Estimated by a model fitted to DFT

ML-predicted HSE06 gives Ca on the Ti sublattice adjacent to a single Te atom replacing O in anatase TiO2 (I41/amd) (remark: shallow levels aren't counted) a thermodynamic 0/-2 level above the valence band of 2.31 eV.
ML-predicted HSE06 gives As on the O sublattice and substitutional Si on the Ga site on neighbouring sites in monoclinic Ga2O3 a binding energy (positive if they attract) (As_O(0) + Si_Ga(+1) → As_O–Si_Ga(+1)) of -0.05 eV.
surrogate HSE06 gives the V_Si-Ge_i pair in SiGe, ordered as zinc blende (the real alloy is random) a binding energy (positive if they attract) (v_Si(-1) + Ge_i(+1) → v_Si–Ge_i(0)) of 2.97 eV.
ML-HSE06 gives a nearest-neighbor pair of a F_i interstitial and the silicon vacancy in α-quartz SiO2 a Fermi-level-dependent binding energy at the valence band's top of 2.89 eV.
surrogate HSE06 predicts that the C_O-Ca_Hf pair in HfO2 (Pca21) has a binding energy of the pair in charge state -4 of -1.12 eV.
ML-estimated HSE06 gives N replacing an O atom paired with interstitial C in wurtzite ZnO (remark: shallow levels aren't counted) an energy of the +1/0 transition above the valence band top of 2.37 eV.
surrogate r2SCAN gives P(i) in charge state +3 in GaAs (F-43m) (zinc-blende) a kinetic barrier to long-range diffusion of 1.22 eV.
ML-estimated HSE06 gives a single N interstitial paired with one Mg atom in place of a host Al atom at nearest-neighbour distance in wurtzite AlN (remark: shallow levels aren't counted) a location of ε(+2/+1) above the valence band edge of 0.84 eV.
ML-estimated HSE06 predicts that Ge substituting for Si paired with an In_Si substitution in beta-Si3N4 has a E_B (neutral) of -0.02 eV.
ML-estimated HSE06 predicts that a single Be atom replacing Zr directly beside substitutional Si on the O site in HfZrO4 (Pc) (an ordered alloy) has a fixed-charge binding energy for Be_Zr(-2) + Si_O(+2) → Be_Zr–Si_O(0) of 3.16 eV.
ML-predicted HSE06 gives a complex of the Al-on-Ce substitution and Sc substituting for Ce at nearest-neighbour separation in ceria (CeO2) (Fm-3m) (remark: shallow levels aren't counted) a transition level above valence band (0/-2) of 1.22 eV.
ML-predicted r2SCAN gives Fe migration by the vacancy mechanism in ZnTe (F-43m) (zinc-blende, on Zn's site, paired with a vacancy of Zn, charge -3) a diffusion barrier of 1.22 eV.
surrogate HSE06 predicts that a nickel interstitial beside a germanium atom occupying a carbon site in diamond (remark: shallow levels aren't counted) has an energy of the +1/0 transition above the valence band top of 2.13 eV.
estimated HSE06 gives the first-neighbour pair formed by substitutional Sc on the Zr site and interstitial Li in monoclinic ZrO2 (P21/c) a binding energy (positive if they attract) (Sc_Zr(-1) + Li_i(+1) → Sc_Zr–Li_i(0)) of 0.48 eV.
ML-HSE06 predicts that a complex of Cl on the O site and Ge substituting for La in hexagonal La2O3 (P-3m1) has a binding energy for Cl_O(+3) + Ge_La(+1) → Cl_O–Ge_La(+4) of 0.65 eV.
ML-predicted r2SCAN predicts that Sb hopping via vacancies in Ge (Fd-3m) (diamond-cubic, on Ge's site, paired with a vacancy of Ge, charge -2) has a migration barrier of 0.94 eV.